These calculated values have been blurred a little, so none is exact

| formula | space group | case | theory | remark | result |
|---|---|---|---|---|---|
| baddeleyite-type HfO2 | - | (Sc_Hf–V_O) defect complex | approximate HSE06 | - | (-1/-2) charge transition level above the VBM 5.33 eV |
| α-Al2O3 | R-3c | N on O's site next to interstitial H | approximate HSE06 | - | (+2/+1) charge transition level above the VBM 0.4 eV |
| monoclinic ZrO2 | - | migration of the Sr_Zr–V_Zr pair, q = -6 | approximate r2SCAN | The guest and the vacancy have formal charges of one sign, so they may repel, and be kept together only by the definition | E_mig along [0 1 0] 3.31 eV |
| monoclinic Ga1 In1 O4 Zn1 | P2/m | (N_O–N_O) defect complex, ordered alloy phase | approximate HSE06 | - | (-1/-2) charge transition level above the VBM 2.8 eV |
| wurtzite GaN | - | (As_N–Mn_Ga) defect complex | approximate HSE06 | - | association energy (positive means attraction) for (As_N–Mn_Ga)^0 from As_N^0 + Mn_Ga^0 0.57 eV |
| β-Ga2O3 | - | (Hf_Ga–O_i) defect complex | approximate HSE06 | - | association energy (positive means attraction) for EF at midgap 0.39 eV |
| w-AlN | - | (Be_Al–V_N) defect complex | approximate HSE06 | - | association energy (positive means attraction) for neutral defects 4.45 eV |
| 4H-SiC | P6_3mc | (Mg_Si–V_Si) defect complex | approximate HSE06 | Mg_Si–v_Si(-3) can rearrange into a lower defect; Mg_Si–v_Si(-4) may not be converged; Mg_Si–v_Si can rearrange into a lower defect | (-3/-4) charge transition level above the VBM 2.69 eV |
| Si-I | - | (Sb_Si–N_i) defect complex | approximate HSE06 | - | (+1/0) charge transition level above the VBM -0.15 eV |